Surrogate-model predictions

formula, case, theory, remark, ε(+3/+2) above the valence band maximum [eV]
4H-SiC, nearest-neighbour configuration of interstitial K and the F_C substitutional defect, estimated HSE06, shallow levels aren't counted, 0.4